Machine-learning estimates, not calculations

A complex of a Si atom occupying a N site and a C interstitial in wurtzite GaN was studied in ML-predicted HSE06, where its complex binding energy with E_F at mid-gap equals 2.36 eV.
A single F atom replacing O in the first coordination shell of Ag at a site normally held by Si in HfSiO4 in I41/amd was studied in ML-predicted HSE06, where its complex binding energy, Ag_Si(+1) + F_O(+1) → Ag_Si–F_O(+2) equals 0.68 eV.
Within ML-estimated HSE06, a nearest-neighbor pair of a H interstitial and Te in place of one O atom in alpha-quartz GeO2 in P3121 is found to have a binding energy (positive if they attract) (between neutral defects) of 0.39 eV.
A complex of Be on the In site and Be on the In site in c-In2O3 was studied in ML-estimated HSE06, where its binding energy when E_F lies at the conduction band's bottom equals -0.27 eV.
Fe on Ga's site next to Y on Ga's site in monoclinic Ga2O3 was studied in estimated HSE06, where its fixed-charge binding energy (q = -1) equals 0.12 eV.
Within surrogate HSE06, the nearest-neighbour pair of the As-on-Si substitution and the Te_Si substitutional defect in 4H-SiC is found to have an energy released by the reaction As_Si(+1) + Te_Si(+2) → As_Si–Te_Si(+3) of -0.92 eV.
Hf on Cd's site next to Se on Te's site in zinc-blende CdTe in F-43m was studied in ML-predicted HSE06, where its binding energy in the neutral charge state equals 0.24 eV.
P replacing an O atom beside a Nb atom occupying a Mg site in B1 MgO was studied in ML-HSE06, where its E_B (neutral) equals 3.83 eV.